Calculated results with some random noise added

We ran approximate HSE06 hybrid DFT on the (Va_Mg–Al_Mg) defect complex in MgO and found that its binding energy (positive if they attract) (Al_Mg(+1) + v_Mg(-2) → Al_Mg–v_Mg(-1)) is 1.05 eV.

We ran approximate HSE06 hybrid DFT on the (Zr_Hf–Sc_Hf) defect complex in HfO2 (Pca2_1, #29) and found that its binding energy (positive if they attract) (between neutral defects) is -0.26 eV.

When He migration by the interstitial mechanism in In2O3 (Ia-3) (bixbyite, charge 0) is calculated with approximate r2SCAN meta-GGA, the migration barrier (in all three dimensions) is 0.89 eV.

When vacancy-mediated indium diffusion on the zirconium sublattice in monoclinic O2Zr (P2_1/c, #14) (-5 charge state) is calculated with approximate HSE06 hybrid DFT (remark: The guest and the vacancy have formal charges of one sign, so they may repel, and be kept together only by the definition), the migration barrier (along [0 0 1]) is 2.2 eV.

We ran approximate r2SCAN meta-GGA on chromium interstitial migration in β-Ga2O3 (C2/m, #12) (+3 charge state, unpaired electrons: 3) (remark: In r2SCAN a form with the displaced host atom further from the guest, or the host further rearranged, lies up to 0.3 eV below the lowest compact form; By the program's test, r2SCAN's top is a crossing of two electronic states, and not a smooth saddle) and found that its migration barrier (along [0 0 1]) is 1.47 eV.

When arsenic interstitial migration in ordered ferroelectric HfO4Zr (Pc, #7) (-1 charge state) is calculated with approximate r2SCAN meta-GGA, the migration barrier (along [0 0 1]) is 0.52 eV.

When the (Va_Al–Ca_Al) defect complex in α-Al2O3 is calculated with approximate HSE06 hybrid DFT (remark: Ca_Al–v_Al(0) can rearrange into a lower defect; Ca_Al–v_Al can rearrange into a lower defect; the host may rearrange around v_Al(+1); v_Al can rearrange into a lower defect), the binding energy (positive if they attract) (Ca_Al(-1) + v_Al(+1) → Ca_Al–v_Al(0)) is 1.47 eV.

We ran approximate HSE06 hybrid DFT on the (Va_Si–F_O) defect complex in zircon-type HfO4Si (remark: the host may rearrange around F_O–v_Si(0); F_O–v_Si can rearrange into a lower defect; v_Si(0) can rearrange into a lower defect; v_Si can rearrange into a lower defect) and found that its binding energy (positive if they attract) (between neutral defects) is 6.16 eV.

We ran approximate HSE06 hybrid DFT on the (N_i–S_N) defect complex in GaN (remark: S_N–N_i(+4) has rearranged away from the named sites; S_N–N_i(+4) may not be converged; the host may rearrange around S_N–N_i(+2)) and found that its transition level above valence band (+4/+2) is 0.72 eV.

We ran approximate HSE06 hybrid DFT on the (Va_Ge–Hf_Ge) defect complex in quartz-type GeO2 (remark: v_Ge can rearrange into a lower defect) and found that its binding energy (positive if they attract) (Hf_Ge(0) + v_Ge(-1) → Hf_Ge–v_Ge(-1)) is 3.05 eV.

We ran approximate HSE06 hybrid DFT on the (Al_Si–Al_Si) defect complex in 3C-CSi (remark: Al_Si(0) may not be converged) and found that its binding energy (positive if they attract) (Fermi level at the valence band's top) is 0.16 eV.

When the (Zr_Al–B_Al) defect complex in AlN is calculated with approximate HSE06 hybrid DFT, the binding energy (positive if they attract) (B_Al(0) + Zr_Al(+1) → B_Al–Zr_Al(+1)) is 0.21 eV.

When the (Va_O–Mg_Ti) defect complex in rutile (O2Ti) is calculated with approximate HSE06 hybrid DFT (remark: sensitive to the host's soft mode; the host may rearrange around Mg_Ti–v_O(+2)), the binding energy (positive if they attract) (Mg_Ti(0) + v_O(+2) → Mg_Ti–v_O(+2)) is 0.46 eV.

When titanium interstitial migration in zinc-blende AsB (F-43m, #216) (neutral, unpaired electrons: 2) is calculated with approximate r2SCAN meta-GGA, the migration barrier (in all three dimensions) is 3.36 eV.

When the (Zr_Y–Al_Y) defect complex in bixbyite O3Y2 is calculated with approximate HSE06 hybrid DFT, the transition level below conduction band (0/-1) is 0.16 eV.

We ran approximate HSE06 hybrid DFT on the (C_S–C_S) defect complex in 2H-S2W (P6_3/mmc, #194) and found that its binding energy (positive if they attract) (Fermi level at the valence band's top) is 0.63 eV.

We ran approximate r2SCAN meta-GGA on vacancy-mediated cobalt diffusion on the platinum sublattice in Pt (remark: In r2SCAN the guest polarises the host, so that the supercell has 24 Bohr magnetons at the lowest form, and 20 at the saddle; The program warned of saddle_point at the lowest form or on the highest hop, so an electronic state may not be the lowest) and found that its migration barrier (in all three dimensions) is 1.39 eV.

When the (F_i–Sn_Ga) defect complex in GaInO4Zn (P2/m, #10) (long-range-ordered alloy) is calculated with approximate HSE06 hybrid DFT, the transition level above valence band (+1/0) is 0.26 eV.

When vacancy-mediated gallium diffusion on the tin sublattice in rutile O2Sn (P4_2/mnm, #136) (-5 charge state) is calculated with approximate HSE06 hybrid DFT (remark: r2SCAN's barrier changed by -0.32 eV from the smaller supercell to the larger, so it may not be converged in the cell's size; The guest and the vacancy have formal charges of one sign, so they may repel, and be kept together only by the definition), the migration barrier (along [0 0 1]) is 2.01 eV.

When the (Va_Al–Mg_Al) defect complex in rhombohedral AlLaO3 (R-3c, #167) is calculated with approximate HSE06 hybrid DFT (remark: the host may rearrange around v_Al(-1)), the binding energy (positive if they attract) (Mg_Al(-1) + v_Al(-1) → Mg_Al–v_Al(-2)) is 0.94 eV.

When Va_Si in sinoite (N2OSi2) is calculated with approximate HSE06 hybrid DFT (remark: a lower state of v_Si(+1) may be missing; v_Si can rearrange into a lower defect), the transition level above valence band (+1/0) is 0.9 eV.

When C_O in hexagonal La2O3 is calculated with approximate HSE06 hybrid DFT (remark: the host may rearrange around C_O(+4); the host may rearrange around C_O(+2)), the transition level above valence band (+4/+2) is 3.17 eV.

When the (N_B–Mg_B) defect complex in hexagonal BN is calculated with approximate HSE06 hybrid DFT, the binding energy (positive if they attract) (Mg_B(-1) + N_B(0) → Mg_B–N_B(-1)) is 0.64 eV.

When tantalum interstitial migration in zinc-blende SZn (F-43m, #216) (+2 charge state, unpaired electrons: 3) is calculated with approximate HSE06 hybrid DFT (remark: If the spin changes on the way, to 1 unpaired electrons, the barrier in r2SCAN could be as low as 1.21 eV; If the spin changes on the way, to 1 unpaired electrons, the barrier in HSE06 could be as low as 1.48 eV), the migration barrier (in all three dimensions) is 1.31 eV.